Ge$_{2}$SiAs$_{3}$ (C2/m), $\mathrm{v_{As}}$ by ML-DD-RSH-CAM (remark: further charges may be stable) => donor level (+1/0) above E$_{v}$ 0.10 eV
Cs$_{4}$TeS (P4/mmm), (1 0 1) face by ML-DFT-r2SCAN => E$_{surf}$ 0.15 J/m^2
ZrCr on amorphous HfSiO4 with 2 O/nm² between them by ML-DFT-r2SCAN (remark: a learned potential made the glass; this method failed a lab check) => WF_eff 3.91 eV
Y$_{6}$Co$_{9}$Ge$_{10}$ (Cmcm), (0 1 0) face by ML-DFT-r2SCAN => work function Φ 3.20 eV